Estimates, from a fitted model

For each compound: ML-estimated band gap [electron-volts]; ML-estimated thermal conductivity [W/(m K)]
FeGeSe3 | 1.2 3.33
Ge0.5Si0.5O2 | 6.8 8.1
Rb3Hf2P5S18 | 2.8 0.94
Na2ZnGeS4 | 3.2 1.60
Ba3MnIr1.98Te0.02O9 | 0.35 1.75
Cd4Bi2Br3 (Pa-3, No. 205) | 1.6 0.52
Gd2SiPtS7 | 1.8 1.57
Tl6Cu0.95Co0.05Te2O10 | 2.3 1.15
Ho1.51Mn0.49O3 (P63cm, No. 185) | 2.0 3.08
GaSb0.12As0.88 | 1.1 12.7
Fe2Ni0.96Co0.04O4 | 2.0 8.2
BiO6Sr2Ta (P21/c, No. 14) | 3.0 1.39
Li2RbSb | 1.4 2.34
DyBiTe2O9 | 3.1 1.54
RbTbSc2SiSe7 | 1.7 0.83
Ba6Re2ON5.64P0.36 | 0.9 1.17
Ce3Mo4O16F | 2.6 1.93
SnH5CI2.2Br0.8N2 | 1.8 1.06
Al0.08In0.92Sb | 0.36 5.4
Al0.07Ga0.93P | 2.3 32.2
TbAlS3 | 2.9 1.38
KSbS1.84Se0.16O8 | 4.0 1.72
BaCeAgTe3 | 1.4 0.78
AgAlSe1.35S0.65 | 2.8 0.56